ML estimates for possibly hypothetical materials:

crystal; symmetry; case; method; remark; result
MoPt2Si3/4H-SiC(0001) contact; -; -; ML-r2SCAN with HSE06 band edges; this method failed a lab check; n-type Schottky barrier 1.67 eV
Sc3Si2S; Immm, no. 71; (103) surface plane; ML-r2SCAN meta-GGA; -; work function 4.09 eV
AgMg₂InTe₄; I4̄2m; Sm substitutional on Ag; ML-HSE06 hybrid DFT; "further charges may be stable; 4f levels left out"; (+1/0) thermodynamic transition level above the valence band edge 1.81 eV
C28H12Cl2I2N4S12; P-1, no. 2; -; ML-r2SCAN+rVV10; -; predicted energy gap 0.93 eV